Calculated results with some random noise added

We ran approximate HSE06 on a silicon–oxygen divacancy (V_{Si}–V_{O}) in zircon-type ZrSiO4 (remark: v_O–v_Si can rearrange into a lower defect; v_Si(0) can rearrange into a lower defect; the host may rearrange around v_Si(0); v_Si can rearrange into a lower defect) and found that its binding energy (positive if they attract) (between neutral defects) is 6.51 eV.
We ran approximate HSE06 on a defect pair of H at an interstitial site and Be on the Ga site (H_{i}–Be_{Ga}) in zinc-blende gallium antimonide [F-43m] (remark: at or just beyond a band edge in HSE06) and found that its transition level above valence band (0/-2) is 0.91 eV.
We ran approximate HSE06 on a defect pair of a Ga self-interstitial and Mn on the Ga site (Ga_{i}–Mn_{Ga}) in wurtzite gallium nitride (remark: Mn_Ga–Ga_i(+2) has rearranged away from the named sites; Mn_Ga–Ga_i(+1) has rearranged away from the named sites) and found that its transition level above valence band (+2/+1) is 2.27 eV.
When a defect pair of Cu at an interstitial site and Mg on the Al site (Cu_{i}–Mg_{Al}) in alpha-alumina is calculated with approximate HSE06 (remark: Mg_Al–Cu_i can rearrange into a lower defect), the binding energy (positive if they attract) (between neutral defects) is 8.07 eV.
When O migration by the interstitial mechanism in Mo [Im-3m] (bcc) is calculated with approximate r²SCAN, the migration barrier (in all three dimensions) is 0.02 eV.
When a defect pair of an O self-interstitial and Al on the Ga site (O_{i}–Al_{Ga}) in beta-gallium oxide is calculated with approximate HSE06, the binding energy (positive if they attract) (Al_Ga(0) + O_i(-2) → Al_Ga–O_i(-2)) is -0.1 eV.
We ran approximate r²SCAN on Ti migration by the interstitial mechanism in BAs [F-43m] (zinc-blende, charge 0, unpaired electrons: 2) and found that its migration barrier (in all three dimensions) is 2.96 eV.
We ran approximate HSE06 on a defect pair of an O self-interstitial and F on the O site (O_{i}–F_{O}) in hexagonal lanthanum oxide (remark: F_O–O_i(-1) has rearranged away from the named sites; the host may rearrange around F_O–O_i(-3)) and found that its transition level below conduction band (-1/-3) is 0.41 eV.
We ran approximate HSE06 on a defect pair of F at an interstitial site and Mo on the In site (F_{i}–Mo_{In}) in bixbyite indium oxide (remark: Mo_In–F_i(+2) is lower with its parts further apart) and found that its transition level above valence band (+2/+1) is 1.56 eV.
When C on O's site next to N on O's site in monoclinic HfO2 [P21/c] is calculated with approximate HSE06 (remark: a level of C_O–N_O may be missing), the transition level below conduction band (+1/-3) is 2.07 eV.
When a defect pair of S on the N site and Be on the B site (S_{N}–Be_{B}) in boron nitride [F-43m] is calculated with approximate HSE06, the binding energy (positive if they attract) (Be_B(-1) + S_N(+1) → Be_B–S_N(0)) is 0.91 eV.
We ran approximate r²SCAN on P diffusing interstitially in garnet YAG (q = +5) and found that its migration barrier (in all three dimensions) is 3.07 eV.
We ran approximate r²SCAN on N diffusing interstitially in ordered crystalline IGZO (q = +3) and found that its migration barrier (along [0 1 0]) is 1.13 eV.
We ran approximate HSE06 on a defect pair of a vacancy on the P sublattice and O on the P site (V_{P}–O_{P}) in zinc-blende gallium phosphide (remark: the host may rearrange around O_P–v_P(0); O_P–v_P can rearrange into a lower defect; v_P can rearrange into a lower defect) and found that its binding energy (positive if they attract) (Fermi level at mid-gap) is 1.17 eV.
We ran approximate HSE06 on Li on Zn's site next to a vacancy of O in wurtzite ZnO [P63mc] (remark: Li_Zn probably holds its hole too weakly here) and found that its binding energy (positive if they attract) (Li_Zn(-1) + v_O(+2) → Li_Zn–v_O(+1)) is 1.46 eV.
We ran approximate r²SCAN on Zr diffusing interstitially in α-quartz silica (q = +2, unpaired electrons: 2) and found that its migration barrier (along [0 0 1]) is 0.21 eV.
We ran approximate HSE06 on N on C's site next to a vacancy of C in 4H-SiC [P63mc] and found that its transition level above valence band (0/-1) is 2.35 eV.
When a zinc divacancy (V_{Zn}–V_{Zn}) in zinc-blende ZnS [F-43m] is calculated with approximate HSE06 (remark: v_Zn–v_Zn(+1) can rearrange into a lower defect; the host may rearrange around v_Zn–v_Zn(+1); v_Zn–v_Zn(0) can rearrange into a lower defect; v_Zn–v_Zn can rearrange into a lower defect), the transition level below conduction band (+1/0) is 3 eV.
When Ga on Hf's site next to Sr on Hf's site in HfZrO4 [Pc] (an ordered alloy) is calculated with approximate HSE06 (remark: the host may rearrange around Ga_Hf–Sr_Hf(-1)), the transition level above valence band (-1/-3) is 2.07 eV.
We ran approximate HSE06 on a defect pair of C on the P site and Be on the In site (C_{P}–Be_{In}) in zinc-blende indium phosphide [F-43m] and found that its binding energy (positive if they attract) (Be_In(-1) + C_P(-1) + h⁺ → Be_In–C_P(-1)) is -0.27 eV.
When Au diffusing interstitially in fluorite-type calcium fluoride (q = -1) is calculated with approximate r²SCAN (remark: In r2SCAN a form with the displaced host atom further from the guest, or the host further rearranged, lies up to 0.6 eV below the lowest compact form; The lowest form's or the saddle's largest moves, in the smaller cell and then in HSE06, add up to over 0.8 Å, so HSE06's value is less sure), the migration barrier (within the (1 1 1) plane) is 0.12 eV.
We ran approximate HSE06 on a defect pair of S on the As site and In on the Ga site (S_{As}–In_{Ga}) in zinc-blende gallium arsenide [F-43m] and found that its binding energy (positive if they attract) (between neutral defects) is 0.49 eV.
We ran approximate HSE06 on a vacancy on the Te sublattice (V_{Te}) in zinc-blende cadmium telluride and found that its transition level above valence band (+2/0) is 0.61 eV.
When B on Al's site next to B on Al's site in wurtzite AlN [P63mc] is calculated with approximate HSE06 (remark: some electrons of B_Al–B_Al(-2) may be the host's own), the transition level above valence band (0/-2) is 5.43 eV.